crystal & symmetry & system & functional & remark & charge-state transition level (0/+1) referenced to the VBM [eV] \\
\hline
CdEuAlO$_{4}$ & Cmcm, no. 63 & point defect V$_{\mathrm{Cd}}$ & ML-DD-RSH-CAM & further charges may be stable & 1.3 \\
HgAl$_{2}$SiSb$_{4}$ & I$\bar{4}$, no. 82 & point defect P$_{\mathrm{Si}}$ & ML-DD-RSH-CAM & further charges may be stable & 0.9 \\
Ba$_{6}$SnTa$_{4}$O$_{18}$ & R$\bar{3}$m, no. 166 & point defect Ta$_{\mathrm{Sn}}$ & ML-r2SCAN with HSE06 band edges & further charges may be stable & 4.4 \\
BaCeN$_{2}$ & R$\bar{3}$m, no. 166 & point defect V$_{\mathrm{N}}$ & ML-DD-RSH-CAM & further charges may be stable & 1.6 \\
RbCrS2 & Immm & S vacancy & ML-r2SCAN+rVV10 with HSE06 band edges & further charges may be stable & 1.3 \\
Ba2Zr7O16 & R-3 & Nb on Zr's site & ML-r2SCAN with HSE06 band edges & further charges may be stable & 4.3 \\
Mg$_{2}$Au$_{2}$S$_{6}$ & R$\bar{3}$, no. 148 & point defect Cl$_{\mathrm{S}}$ & ML-DD-RSH-CAM & further charges may be stable & 0.8 \\
AuInSnS$_{3}$ & C2, no. 5 & point defect S$_{\mathrm{In}}$ & ML-HSE06 & further charges may be stable & 0.4 \\
Tb4GaSbS9 & Aea2 & S on Ga's site & ML-HSE06 & further charges may be stable; 4f levels left out & 1.1 \\
InSbTe$_{4}$ & I$\bar{4}$, no. 82 & point defect Te$_{\mathrm{Sb}}$ & ML-r2SCAN+rVV10 with HSE06 band edges & further charges may be stable & 0.5 \\
barium hexathiohypodiphosphate (Ba$_{2}$P$_{2}$S$_{6}$) & P2$_{1}$/c, no. 14 & point defect As$_{\mathrm{S}}$ & ML-r2SCAN+rVV10 with HSE06 band edges & further charges may be stable & 1.2 \\
SrCd2Sb2 & P-3m1 & Sb vacancy & ML-r2SCAN+rVV10 with HSE06 band edges & further charges may be stable & 0.5 \\